Properties predicted by machine learning for known or invented materials (not first-principles results):

## In4BiTe3 (space group R-3m)
ML-r2SCAN+rVV10 results
opaque-surface solar absorptance α_sol: 40.3 %

## Ca8SnN2 (space group Immm)
ML-DFT-r2SCAN results
opaque-surface solar absorptance α_sol: 60.8 %

## Hf4BN2S (space group P-6m2)
ML-DFT-r2SCAN results
opaque-surface solar absorptance α_sol: 45.2 %

## Yb7Cr6Si14B (space group I41/amd)
ML-DFT-r2SCAN results
opaque-surface solar absorptance α_sol: 48.0 %

## ScHf3Mn8 (space group Cm)
ML-DFT-r2SCAN results
opaque-surface solar absorptance α_sol: 44.1 %

## Zr3Ti8Co2Pt4Rh2 (space group C2/m)
ML-DFT-r2SCAN results
opaque-surface solar absorptance α_sol: 42.0 %

## Zn2Sn4Pd7Au21 (space group Pmmm)
ML-DFT-r2SCAN results
opaque-surface solar absorptance α_sol: 30.1 %

## FePt6Ir (space group Fm-3m)
ML-DFT-r2SCAN results
opaque-surface solar absorptance α_sol: 24.2 %

## Ga12Cu3Ir5Pt2 (space group Immm)
ML-DFT-r2SCAN results
opaque-surface solar absorptance α_sol: 41.0 %

## SrCo6In2 (space group P4/mmm)
ML-DFT-r2SCAN results
opaque-surface solar absorptance α_sol: 36.5 %

## La2Pd3Ag (space group P4/nmm)
ML-DFT-r2SCAN results
opaque-surface solar absorptance α_sol: 48.2 %

## La2Sc3 (space group R-3m)
ML-DFT-r2SCAN results
opaque-surface solar absorptance α_sol: 33.8 %

## La2ScAu4 (space group Cmcm)
ML-r2SCAN+rVV10 results
opaque-surface solar absorptance α_sol: 40.1 %

## Zr6ZnO2 (space group P-62m)
ML-DFT-r2SCAN results
opaque-surface solar absorptance α_sol: 42.8 %

## Zn2InGa7Cu2 (space group C2/m)
ML-DFT-r2SCAN results
opaque-surface solar absorptance α_sol: 18.3 %

## Rh2TiGa (space group I4/mmm)
ML-DFT-r2SCAN results
opaque-surface solar absorptance α_sol: 45.3 %